Within ML-r2SCAN+rVV10 with HSE06 band edges, Sb_Sn in Mg2SnSiAs4 (I-4, No. 82) (growth conditions giving the lowest defect formation energy) (remark: further charges may be stable) is found to have a formation energy with Fermi level in mid gap of 0.8 eV.